Within ML-RPBE, the (001) surface plane of Pt4Ge2Bi3Se3 in No. 4 is found to have an E_ads(H) from RPBE of 0.01 eV.
Within ML-r²SCAN, the GdSi–3C-SiC(001) interface is found to have an interfacial energy γ of 1.93 J m-2.